Approximate values from a learned model for materials that may not exist (not simulated directly):

orthorhombic Zn₂SnGeN₄ in Pmn2₁; ML-r2SCAN; electronic permittivity by r2SCAN: 6.37
triclinic AgPd(IO₃)₃ in P-1; ML-r2SCAN; electronic permittivity by r2SCAN: 4.72
tetragonal CaSnGe₂O₇ in I4₁/a; ML-HSE06; electronic permittivity: 3.39
orthorhombic Ba₂Al₂Te₅ in Aea2; ML-r2SCAN; electronic permittivity: 6.03
BeS2 in Pa-3; ML-HSE06; electronic permittivity: 6.90
alpha-neodymium(III) sulfide; ML-r2SCAN; electronic permittivity: 7.20
monoclinic BeMnO₂ in C2/m; ML-HSE06; electronic permittivity: 3.59
PtSe2O7 in P-62c; ML-HSE06; electronic permittivity: 3.50
cubic La₂Th₂O₇ in Fd-3m; ML-HSE06; electronic permittivity: 3.96
rhombohedral Cs₂Rb₃AgTa₂O₈ in R3; ML-PBE0; electronic permittivity: 2.58
monoclinic Ba₂HfSnO₆ in P2₁/c; ML-HSE06; electronic permittivity: 4.00
monoclinic KNd₂NbO₆ in P2₁/c; ML-r2SCAN; electronic permittivity: 4.07